# Learned estimates of DFT results for materials that may not exist (not simulated directly)

We ran ML-r²SCAN+rVV10 on the neutral Na vacancy (V_Na) in GaSr3Na3P4 (space group P63mc, no. 186) (Na-rich growth conditions) and found that its defect formation energy is 1.72 eV.